crystal & symmetry & case & theory & migration energy [eV] \\
\hline
ordered AlSb$_{0.125}$As$_{0.875}$ & F$\bar{4}$3m, No. 216 & interstitial Al diffusion, ion charge: 3, path: the easiest & ML-r2SCAN on a learned potential's paths & 1.1 \\
YMnSiO₅ & C2/c, no. 15 & silicon hopping between interstitial positions, ion charge: 2, path: the easiest & ML-r2SCAN on a learned potential's paths & 1.3 \\
zinc platinum oxide ZnPt$_3$O$_8$ & R$\bar{3}$m, No. 166 & interstitial Pt diffusion, ion charge: 2, path: the easiest & ML-r2SCAN+U on a learned potential's paths & 1.2 \\
magnesium scandium vanadium sulfide Mg$_2$Sc$_3$VS$_8$ & R$\bar{3}$m, No. 166 & Va$_\text{Mg}$ migration, ion charge: 2, path: the easiest & ML-HSE06 on a learned potential's paths & 0.8 \\
manganese tin oxide Mn$_2$SnO$_6$ & P$\bar{3}$1m, No. 162 & Vac$_\text{O}$ migration, ion charge: 2, path: the easiest & ML-r2SCAN+rVV10 on a learned potential's paths & 1.5 \\
Ir & Fm$\bar{3}$m, No. 225 & Vac$_\text{Ir}$ migration, path: the easiest & ML-r2SCAN on a learned potential's paths & 2.6 \\
nickel zirconium titanium selenide NiZrTiSe$_4$ & Imma, No. 74 & Vac$_\text{Ni}$ migration, path: the easiest & ML-r2SCAN on a learned potential's paths & 1.0 \\
Ca3Al3SbGe2O14 & P321 & Ca migration by the interstitial mechanism, charge: 2, path: the easiest & ML-r2SCAN on a learned potential's paths & 0.5 \\